Neural-network predictions for possibly hypothetical materials (not first-principles results):

According to ML-DFT-r2SCAN, the (20-21) facet of SrNi2Au3 (P6/mmm) has a workfunction of 3.87 eV. At the ML-DFT-r2SCAN level, the (110) facet of MgRhP (F-43m) shows a workfunction of 4.01 eV.